These calculated values have been blurred a little, so none is exact.

When the Y-Si pair (Y_La–Si_La) in hexagonal La2O3 is treated with approximate DFT-HSE06, the metastable (+/0) donor level above the valence band is 4.76 eV.
The approximate r²SCAN+rVV10 result for the interface separation energy of AgMg(110) on Nb-ended NbB2(0001) (aluminium diboride structure) is about 3.2 J/m^2.
Approximate DFT-HSE06 | the vacancy-C pair (V_N–C_Ga) in wurtzite GaN (P63mc, No. 186) (remark: C_Ga–v_N can rearrange into a lower defect) | (+/0) donor level above the valence band | 2.93 eV
Within approximate DFT-HSE06, the complex binding energy (isolated defects minus complex) for neutral pair from neutral constituents for the C-B pair (C_Ge–B_Ge) in diamond-cubic Ge comes to about -0.3 eV.
System: substitutional B on the Al, Ga or In site at the In0.5Al0.5P/In0.5Ga0.5P(001) heterointerface (1.55×10¹⁴ cm⁻²); functional: approximate DFT-HSE06; segregation energy E_seg from the In0.5Al0.5P interior: -0.10 eV.
For a Σ7(123) grain boundary in Cu with S in hole 3 and C for its tight atom, in a 2-fold cell, the approximate DFT-r2SCAN segregation energy per defect is -0.6 eV.
At the approximate DFT-HSE06 level, the highest transition state energy for dopant hopping for Hf migration by the vacancy mechanism in Ga2O3 (C2/m, β-phase, on Ga's site, paired with a vacancy of Ga, charge -2) (remark: r2SCAN's barrier changed by -0.35 eV from the smaller supercell to the larger, so it may not be converged in the cell's size) is 2.75 eV.
Note that the approximate DFT-HSE06 three-dimensional migration energy for interstitial C (C_i) diffusion in bixbyite O3Sc2 (Ia-3, No. 206, q = +4) is 2.05 eV.
Turning to substitutional Sb on the As site at the Al0.5Ga0.5As/GaAs(001) interface (1.56×10¹⁴ cm⁻²), the approximate DFT-HSE06 segregation energy E_seg from the Al0.5Ga0.5As interior amounts to -0.07 eV.
